Machine-learning estimates, not calculations

surrogate HSE gives the Cᵢ–V(Ga) complex in hexagonal gallium(III) nitride (remark: shallow levels aren't counted) a (0/1-) thermodynamic transition level above the valence band edge of 1.81 eV.